Machine-learning estimates, not calculations

1. Fe(110) bonded to GaN(10−10) (wurtzite structure): ML-estimated r²SCAN+rVV10 (remark: this method failed its lab check) work of separation W_sep 2.8 J/m^2
2. hexagonal HfB₂(11-20) on top of hexagonal AlN(11-20): ML-estimated r²SCAN+rVV10 (remark: this method failed a lab check: work of separation) work of separation W_sep 2.5 J/m^2